Estimates, from a fitted model

Columns: ML-estimated band gap [electronvolts]; ML-estimated room-temperature thermal conductivity [W/(m K)]
As2Br3Cu4: 1.71 0.82
RbLuO0.06S1.94: 3.96 2.43
Mg3Na2Se8Ti2: 1.49 1.01
Fe0.85Sr0.15S1.33: 0.42 2.76
BiCsSe3Zn: 1.45 0.439
LaMg2H7Sn: 2.03 2.38
GdGeRbSe4: 2.36 0.89
BiLi4P3Se7: 1.38 1.15
Br3NaSr: 6.06 0.74
BBe3K3P8Si3: 2.00 3.55
AsBrZn2: 2.29 2.63
Cu0.4Ag0.6BiP2S6: 1.49 0.90
CsS6TaW (Fd-3m): 1.51 1.17
BPrSe3: 1.99 1.26
Na2Cu7Se4Cl4O12.6S1.4: 2.62 0.86
Lu2S0.9Se0.1O2 (P-3m1): 4.39 5.7